Surrogate-model predictions

{"compound": "theta-Al2O3", "space_group": "C2/m", "system": "nearest-neighbour configuration of As at a site normally held by Al and the Cd-on-Al substitution", "method": "ML-predicted HSE06", "remark": "shallow levels aren't counted", "ε(-1/-3) measured down from the conduction band edge [eV]": 0.35}
{"compound": "HfSiO4", "space_group": "I41/amd", "system": "Sn on Si's site next to interstitial Ni", "method": "ML-predicted HSE06", "pair binding energy for a Fermi level at the conduction band's bottom [eV]": -0.26}
{"compound": "zinc-blende GaAs", "space_group": "F-43m", "system": "Li_Ga-Sr_Ga pair", "method": "estimated HSE06", "remark": "shallow levels aren't counted", "-1/-2 thermodynamic level below the CBM [eV]": 0.76}
{"compound": "wurtzite ZnO", "space_group": "P63mc", "system": "Mg_Zn-C_i pair", "method": "ML-HSE06", "remark": "shallow levels aren't counted", "transition level above valence band (+1/0) [eV]": 1.8}
{"compound": "cubic BN", "system": "Lu on B's site next to Sr on B's site", "method": "surrogate HSE06", "remark": "shallow levels aren't counted", "+1/0 thermodynamic level below the CBM [eV]": 4.4}
{"compound": "diamond cubic Si", "system": "S substituting for Si beside Br replacing a Si atom", "method": "ML-predicted HSE06", "remark": "shallow levels aren't counted", "transition level above valence band (+1/0) [eV]": 0.99}
{"compound": "hexagonal La2O3", "space_group": "P-3m1", "system": "Ti_La-Mn_i pair", "method": "ML-estimated HSE06", "remark": "shallow levels aren't counted", "energy of the -1/-2 transition above the valence band top [eV]": 4.66}
{"compound": "HfZrO4", "space_group": "Pc", "system": "Se-on-O substitution directly beside Na at an interstitial site, an ordered alloy", "method": "surrogate HSE06", "pair binding energy (Se_O(+4) + Na_i(+1) → Se_O–Na_i(+5)) [eV]": -0.3}